# Neural-network predictions for materials that may not exist

compound	method	remark	Schottky barrier to the conduction band [eV]
Pm-3m CoAl(100) on Fm-3m CdO(100)	ML-r²SCAN+rVV10 with HSE06 band edges	this method failed a lab check	-1.06
film of Pm-3m SmRh(110) on P-3m1 Ba<sub>5</sub>Nb<sub>4</sub>O<sub>15</sub>(0001)	ML-r²SCAN+rVV10 with HSE06 band edges	this method failed a lab check; 4f levels left out	0.32